ML-r2SCAN gives TlFe3O6 in Cm a vib. free energy (1000 K) of -234 meV per atom. ML-r²SCAN+rVV10 predicts that CaY6Hg2Te12 in P-1 (T = 300 K) has a % of heat-carrying phonon scattering from 4ph processes of 12.7. ML-r2SCAN predicts that Ta3Al4V2InGa6 in P4/mmm has an elastic stiffness constant C33 of 247 GPa. ML-r2SCAN predicts that Ca5Pd2As in I4/mcm has a speed of longitudinal sound waves of 4.26 km s⁻¹.